Estimates for ideal, clean interfaces

{"formula": "Fm-3m HfB12(111)/R-3m Ti5Al2C3(0001) stack", "xc": "surrogate r²SCAN+rVV10", "interfacial work of separation [J/m^2]": 8.2}
{"formula": "Pb(001) on SiC(110) (zinc blende structure)", "xc": "surrogate r²SCAN+rVV10", "remark": "this method failed its lab check", "interfacial work of separation [J/m^2]": 1.38}
{"formula": "La(001) on O-ended PdCoO2(0001) (delafossite structure)", "xc": "surrogate r²SCAN+rVV10", "remark": "this method has passed no lab check, and failed one on pairs that react", "interfacial work of separation [J/m^2]": 5.23}
{"formula": "P4/mbm Mo3B2(201)/P6/mmm TaB2(10-11) stack", "xc": "surrogate r²SCAN+rVV10", "interfacial work of separation [J/m^2]": 4.28}
{"formula": "Na(110) bonded to Sr-terminated SrHfO3(010)", "xc": "surrogate r²SCAN+rVV10", "remark": "this method failed a lab check: a work of adhesion's change between two substrates", "interfacial work of separation [J/m^2]": 0.53}
{"formula": "Pmmn Cu3Al(021) on P6/mmm VB2(10-11)", "xc": "surrogate r²SCAN+rVV10", "interfacial work of separation [J/m^2]": 2.95}
{"formula": "Pm-3m HoRh(110)/R3m InSe(0001) stack", "xc": "surrogate r²SCAN+rVV10", "remark": "this method failed a lab check: work of separation", "interfacial work of separation [J/m^2]": 1.34}
{"formula": "Fm-3m Ca(111)/Pnma HfSi(001) stack", "xc": "surrogate r²SCAN+rVV10", "interfacial work of separation [J/m^2]": 1.91}
{"formula": "P4/mbm RbAlF4(100)/I4_1/a CaZnF4(101) stack", "xc": "surrogate r²SCAN+rVV10", "interfacial work of separation [J/m^2]": 0.86}
{"formula": "P6_3/mmc Ru(10-11)/P-62m Pd2Si(11-21) stack", "xc": "surrogate r²SCAN+rVV10", "interfacial work of separation [J/m^2]": 4.25}
{"formula": "Pbcn Mo2C(010)/Pm-3m FeRh(110) stack", "xc": "surrogate r²SCAN+rVV10", "interfacial work of separation [J/m^2]": 4.02}
{"formula": "P63/mmc WB2(0001) on P42/mnm MgF2(100)", "xc": "surrogate r²SCAN+rVV10", "remark": "this method failed a lab check: work of separation", "interfacial work of separation [J/m^2]": 0.76}
{"formula": "Pm-3m YPd3(111)/R-3c TeO3(0001) stack", "xc": "surrogate r²SCAN+rVV10", "remark": "this method failed a lab check: work of separation", "interfacial work of separation [J/m^2]": 3.75}
{"formula": "Cu(001) bonded to Mo2N(101)", "xc": "surrogate r²SCAN+rVV10", "remark": "this method has passed no lab check, and failed one on pairs that react", "interfacial work of separation [J/m^2]": 3.07}
{"formula": "P2_1/c La2Si2O7(001)/P6_3mc BeO(10-10) stack", "xc": "surrogate r²SCAN+rVV10", "interfacial work of separation [J/m^2]": 1.4}
{"formula": "Pm-3m NiAl(111)/Cmcm TiSi2(010) stack", "xc": "surrogate r²SCAN+rVV10", "interfacial work of separation [J/m^2]": 4.03}